Estimates, from a fitted model

For each compound: ML-estimated hardness [GPa]; ML-estimated Debye characteristic temperature [kelvin]; ML-estimated formation enthalpy [eV/atom]; ML-estimated bulk modulus K [GPa]
Nd5SiB2 3.45, 223, -0.42, 55
Mg₂Nb₂O₇ 8.4, 509, -2.97, 129
Sr3Dy2P4S16 2.46, 263, -1.33, 38.2
Eu₃Ni₅ 2.88, 218, -0.26, 78
B₄FeTm 19.7, 703, -0.64, 213
Al₄Cu₃Sr₂ 5.1, 358, -0.27, 66
Dy₂NbNdO₇ 8.6, 433, -3.62, 141
MgCd3Co4Te2Se6 2.30, 200, -0.51, 48.6